Estimates, from a fitted model

# ML-estimated volume per atom [Å^3]; ML-estimated formation enthalpy [eV/atom]
rubidium tungsten fluoride (Rb3WF6): 19.5 -2.80
TaN6C2Cl3O2 (P-1): 18.5 -0.34
DyRhMg intermetallic: 21 -0.62
ZnCuWCl2O3 (Pccn): 18.7 -1.57
rubidium zinc oxide (Rb3ZnO3): 21 -1.48
cerium bromide (Ce2Br5): 32 -2.24
H5FeNOF4: 9.1 -1.44
Ag5Se3Br4Cl: 26 -0.36
rhenium trioxide fluoride (ReO3F): 14.1 -1.67
neodymium cerium chloride (NdCeCl4): 27 -2.47
sodium nickel oxide (Na2Ni3O24): 13.6 -0.34
K3V4Ga3H2O17 (Pnna): 13.4 -2.25
YFe3Co2O8: 11.0 -2.02
LaAgSeO: 19.8 -2.19
magnesium cadmium gallium sulfide (Mg0.85Cd0.15Ga2S4): 22 -1.13
Ti3H8N22: 10.8 -0.03
gadolinium vanadium boride (GdVB4): 10.2 -0.73
YbGa2Ge2.1Si0.9: 20 -0.37
K3SbO4: 18.0 -1.85
KSr3Be3B3Cl4O9: 15.4 -2.91
yttrium indium boride (YIn2B2): 16.6 -0.40
PH7C4Cl2O2 (Fdd2): 12.1 -0.40
CuHo3GeS7: 20 -1.64
Mo3H9Br3Mn4O4: 13.4 -0.90
EuIn4Mn: 24 -0.31
Na2ZnI2Se5: 30 -0.67
Sr2AlSiO3Cl5: 20 -2.84
La3Al4B10Ru29: 13.3 -0.31
RbInS2O6: 16.0 -1.69
YMgZrTa2 intermetallic: 22 -0.01
CaScHO3 (P2_1/c): 11.6 -3.06
KCo2BCl2O3 (R32): 18.6 -1.83